Estimated by a model fitted to DFT

When a silicon–niobium defect pair (SiB–NbB) in cubic BN is calculated with estimated HSE06 (remark: shallow levels aren't counted), the (+3/+2) charge transition level below the CBM is 3.85 eV.